compound  space group  functional  static k value
ordered Sn0.25Ge0.75Se  R3, No. 146  ML-r2SCANh  19.1